# Neural-network predictions for real and hypothetical materials (not simulated directly)

formula	space group	system	method	IP [eV]
Cd₃BeTe₄	P4̄3m	(100) surface plane	ML-r2SCAN+rVV10	5.30
K₄P₂O₇	P6₃/mmc	(202̄1) surface plane	ML-DFT-r2SCAN	4.15
Ra₅Al₆O₁₄	Cmc2₁	(110) surface plane	ML-DFT-r2SCAN	4.05
Ca₂SnGeN₄	Pmn2₁	(010) surface plane	ML-DFT-r2SCAN	3.26
MgTiSb₂O₈	Immm	(100) surface plane	ML-DFT-r2SCAN	7.88
Ni4Sb2O9	Pbcn	(101) surface	ML-r2SCAN+U	5.93
BAsP₄	P2₁/m	(100) surface plane	ML-DFT-r2SCAN	5.20
Cs₁₈GdBr₅Cl₁₅F	P1	(010) surface plane	ML-r2SCAN+rVV10	5.15